Values estimated by a neural network for real and hypothetical materials (not simulated directly)

SrPdAg₄ [F4̄3m, No. 216] was studied in ML-r²SCAN, where its ħω_p equals 5.00 eV.